Q: What does ML-hybrid DFT (HSE06) give for MgInO(BO3) (space group P21)?
A: The predicted energy band gap is 4.34 eV.

Task: estimate the ML-r²SCAN+rVV10 with HSE06 band edges result for a cubic BaO(100)/cubic CsBr(110) stack, lattice match 2.
Answer: VBM of BaO relative to CsBr 1.90 eV

Task: estimate the ML-DFT (r2SCAN) result for I-doped hcp-Co at 800 K.
Answer: grain boundary segregation free energy -1.14 eV

Q: What does ML-r²SCAN+rVV10 with HSE06 band edges give for a film of Ga(010) on Si-terminated X1 oxyorthosilicate-structured La₂SiO₅(010)?
A: The electron Schottky barrier is 2.16 eV.